Estimates, from a fitted model

# ML-estimated highest Γ-point phonon frequency [cm⁻¹]
PtEr₂C₂ | 960
SrAsF₇ | 720
CrAsSe4 | 320
CuFeF₅ | 640
CoTe2Cl (space group P21/c) | 280
WReNaO₇ | 1100
PrPSe₄ | 450
Ce₅NiN₂H₅S₂ | 1100
Y₀.₉₅Tb₀.₀₅H₃O₃ (space group No. 176) | 3600
KAg(CP)2 | 1700
WSeBr₄ | 340
GaAs0.08P0.92 | 380
AlISe | 460
Al₀.₇Ga₀.₃P | 450
NaHF1.2Cl0.8 | 1900
Mo0.85Cr0.15Pt | 250